Neural-network predictions for possibly hypothetical materials (not simulated directly)

Compound  Symmetry  Functional  Estimated band gap [eV]
Sc3FeCo2C12  I4/mmm  ML-r²SCAN+rVV10  0.0